Estimates, from a fitted model

Each compound, then its ML-estimated volume per atom V₀ [Å³]
V4O3F9: 12.36
ZnSb2H2F14: 13.05
Na3Ca3BSb4: 28.5
trigonal Cs2H8CoF6 [P-3m1, No. 164]: 13.62
Ge7Ni: 18.01
monoclinic NaTaBeO4 [P2_1/c, No. 14]: 11.46
tetragonal Sm2WO6 [P4_2/mnm, No. 136]: 13.52
Nd1.6Ho0.4Hg: 28.6
BaC6O3Cl4H6: 14.45
BrCe2CoErO6: 14.56
Yb3Ge16Co4: 17.12
Cs3Al4H15: 18.35
tetragonal LiAg3S2 [I4_1/amd, No. 141]: 18.70
hexagonal Rb5Mo21O23 [P6_3/m, No. 176]: 15.15
Ce2Cu4Si5: 16.51
monoclinic Cs2GdNO5 [P2_1, No. 4]: 18.79